Rough figures, taken from calculations and perturbed at random.

If approximate hybrid DFT (HSE06) is used for the Ta_{W}–H_{i} complex in 2H-tungsten diselenide (P63/mmc), the resulting binding energy Eb for neutral pair from neutral constituents (> 0 is attractive) is about 2.06 eV.
Note on the V_{Hf}–Li_{i} complex in monoclinic hafnia (remark: the host may rearrange around v_Hf–Li_i(0); the host may rearrange around v_Hf(0)): binding energy Eb for neutral pair from neutral constituents (> 0 is attractive) with approximate hybrid DFT (HSE06) is about 6.00 eV.
For the B_{Ge}–Sn_{Ge} complex in Ge (germanium), we find the approximate hybrid DFT (HSE06) binding energy Eb for neutral pair from neutral constituents (> 0 is attractive) to be 0.3 eV.
Using approximate hybrid DFT (HSE06), we find that the binding energy Eb for neutral pair from neutral constituents (> 0 is attractive) for the V_{Ge}–O_{i} complex in Ge (germanium) is 1.36 eV.
With exchange and correlation described by approximate hybrid DFT (HSE06), the binding energy Eb for neutral pair from neutral constituents (> 0 is attractive) for the Be_{Ga}–F_{O} complex in beta-gallium(III) oxide (C2/m) is about 3.95 eV.
